Estimates for ideal, clean interfaces

interface between Sb(0001) and B-type pentoxide-type Ta2O5(111)
functional: ML-estimated r2SCAN+rVV10
remark: this method failed a lab check: a work of adhesion's change between two substrates
interface separation energy: 0.29 J/m^2

interface between K(110) and Al-terminated 211 MAX-type Ti2AlC(0001)
functional: ML-estimated r2SCAN+rVV10
remark: this method has passed no lab check, and failed one on pairs that react
interface separation energy: 0.73 J/m^2

Pm-3m NdCd(110) on F-43m GaAs(110)
functional: ML-estimated r2SCAN+rVV10
remark: this method failed a lab check: work of separation
work of separation per unit area: 1.89 J/m^2

orthorhombic CsCuO(110) with an orthorhombic Cu2MgSiS4(010) overlayer
functional: ML-estimated r2SCAN+rVV10
work of separation per unit area: 0.32 J/m^2

tetragonal Nb5Se4(110) with a cubic V3Sb(110) overlayer
functional: ML-estimated r2SCAN+rVV10
work of separation per unit area: 3 J/m^2

Cmcm YGe3(010) on P4/nmm ZrSiSe(001)
functional: ML-estimated r2SCAN+rVV10
work of separation per unit area: 1.4 J/m^2

tetragonal Ti3Ge(110) with an orthorhombic Zr3AlN(001) overlayer
functional: ML-estimated r2SCAN+rVV10
work of separation per unit area: 2.88 J/m^2

tetragonal BaSrTi2O6(110) [perovskite (100)] with a TaN(10-10) [P-6m2] overlayer
functional: ML-estimated r2SCAN+rVV10
remark: this method failed a lab check: work of separation
work of separation per unit area: 1.78 J/m^2

P6/mmm ScB2(0001) on Imm2 Cu2SnTe3(010)
functional: ML-estimated r2SCAN+rVV10
work of separation per unit area: 2.08 J/m^2

cubic PbTe(100) with a tetragonal Ti2N(111) overlayer
functional: ML-estimated r2SCAN+rVV10
remark: this method failed a lab check: work of separation
work of separation per unit area: 2.03 J/m^2

cubic InTe(100) with a cubic Ir3Ge7(100) overlayer
functional: ML-estimated r2SCAN+rVV10
work of separation per unit area: 1.13 J/m^2

F-43m NbRuSb(110) on I41/amd ScVO4(100)
functional: ML-estimated r2SCAN+rVV10
work of separation per unit area: 1.54 J/m^2

cubic Na2Se(111) with a hexagonal YB2(10-11) overlayer
functional: ML-estimated r2SCAN+rVV10
remark: this method failed a lab check: work of separation
work of separation per unit area: 0.66 J/m^2

hexagonal BN(0001) with a trigonal Sb2Te(0001) overlayer
functional: ML-estimated r2SCAN+rVV10
remark: this method failed a lab check: work of separation
work of separation per unit area: 0.27 J/m^2

R-3m Ti8C5(01-15) on Cmc21 WP2(010)
functional: ML-estimated r2SCAN+rVV10
work of separation per unit area: 2.95 J/m^2

hexagonal Be(0001) with a tetragonal V3S(110) overlayer
functional: ML-estimated r2SCAN+rVV10
work of separation per unit area: 2.99 J/m^2

tetragonal ZrO2(001) with a cubic YRh2(100) overlayer
functional: ML-estimated r2SCAN+rVV10
remark: this method failed a lab check: work of separation
work of separation per unit area: 2.16 J/m^2

orthorhombic YSi(010) with a cubic Ir(111) overlayer
functional: ML-estimated r2SCAN+rVV10
work of separation per unit area: 3.65 J/m^2

orthorhombic TaVO5(100) with an orthorhombic Ni2Ge(100) overlayer
functional: ML-estimated r2SCAN+rVV10
remark: this method failed a lab check: work of separation
work of separation per unit area: 0.7 J/m^2

P63/mmc La(0001) on R-3c GaF3(0001)
functional: ML-estimated r2SCAN+rVV10
remark: this method failed a lab check: work of separation
work of separation per unit area: 3.27 J/m^2

rhombohedral KTbS2(10-11) with a tetragonal WSi2(001) overlayer
functional: ML-estimated r2SCAN+rVV10
remark: this method failed a lab check: work of separation
work of separation per unit area: 0.83 J/m^2

P-3c1 Mg4Ta2O9(0001) on P-3m1 Sm2O2S(0001)
functional: ML-estimated r2SCAN+rVV10
work of separation per unit area: 1.08 J/m^2

Cmcm SrSn(010) on P-3m1 SnSe2(0001)
functional: ML-estimated r2SCAN+rVV10
remark: this method failed a lab check: work of separation
work of separation per unit area: 1.07 J/m^2

cubic InP(111)B with a cubic GaAs(111)B overlayer
functional: ML-estimated r2SCAN+rVV10
work of separation per unit area: 1.62 J/m^2